# Values estimated by a neural network (not first-principles results)

Task: estimate the ML-HSE06+SOC result for Hg0.6875Zn0.3125S0.6875Te0.3125/GaSb on ZnTe(001) (remark: this method failed a lab check).
Answer: conduction-band edge of the second layer above that of the first layer 0.97 eV